Rough figures, taken from calculations and perturbed at random

Q: What does approximate HSE06 hybrid DFT give for the carbon-carbon pair (CB–CB) in h-BN (space group P6$_3$/mmc, #194)?
A: The transition level below conduction band (+1/0) is 1.7 eV.

Q: What does approximate HSE06 hybrid DFT give for the vacancy-molybdenum pair (VW–MoW) in 2H-WS$_2$?
A: The transition level below conduction band (0/-1) is 1.75 eV.

Task: estimate the approximate HSE06 hybrid DFT result for interstitial N in wurtzite AlN (space group P63mc).
Answer: transition level below conduction band (+3/+2) 5.43 eV

Task: estimate the approximate HSE06 hybrid DFT result for the vacancy-zinc pair (VGa–ZnGa) in CuAu-type In$_{0.5}$Ga$_{0.5}$As (ordered mixed crystal) (remark: Zn_Ga–v_Ga(-2) is lower with its parts further apart; the host may rearrange around Zn_Ga–v_Ga(-2); Zn_Ga–v_Ga can rearrange into a lower defect; at or just beyond a band edge in HSE06).
Answer: transition level below conduction band (-2/-3) -0.3 eV

Q: What does approximate HSE06 hybrid DFT give for the tungsten-fluorine pair (WIn–FO) in InGaZnO$_4$ (space group P2/m, #10) (ordered mixed crystal) (remark: F_O–W_In(+4) may not be converged)?
A: The transition level below conduction band (+4/+3) is 0.9 eV.

Task: estimate the approximate HSE06 hybrid DFT result for the vacancy-carbon pair (VN–CN) in GaN.
Answer: transition level below conduction band (+2/0) 2.69 eV

Q: What does approximate HSE06 hybrid DFT give for the magnesium-fluorine pair (MgGa–FO) in beta-Ga$_2$O$_3$?
A: The transition level below conduction band (+1/0) is 3.15 eV.

Q: What does approximate HSE06 hybrid DFT give for the titanium-aluminum pair (TiHf–AlSi) in zircon-type HfSiO$_4$?
A: The transition level below conduction band (+2/+1) is 6.55 eV.

Q: What does approximate HSE06 hybrid DFT give for La on Hf's site next to Y on Hf's site in HfO2 (space group Pca21) (remark: the host may rearrange around La_Hf–Y_Hf(+1))?
A: The transition level below conduction band (+1/0) is 5.2 eV.

Q: What does approximate HSE06 hybrid DFT give for a silicon atom occupying a phosphorus lattice site (SiP) in GaP?
A: The transition level below conduction band (0/-1) is 2.06 eV.

Task: estimate the approximate HSE06 hybrid DFT result for Ga on Hf's site next to a vacancy of O in HfZrO4 (space group Pc) (an ordered alloy).
Answer: transition level below conduction band (+2/+1) 5.88 eV

Q: What does approximate HSE06 hybrid DFT give for the fluorine-silicon pair (F$_\text{i}$–Si$_\text{C}$) in 4H-SiC?
A: The transition level below conduction band (+1/-1) is 1.95 eV.

Q: What does approximate HSE06 hybrid DFT give for the hydrogen-vacancy pair (H$_\text{i}$–V$_\text{O}$) in theta-Al$_2$O$_3$ (remark: the atom fills the vacancy)?
A: The transition level below conduction band (+3/+1) is 4.64 eV.

Q: What does approximate HSE06 hybrid DFT give for Mg on Si's site next to interstitial Na in α-quartz SiO2 (space group P3221)?
A: The transition level below conduction band (0/-1) is 5.89 eV.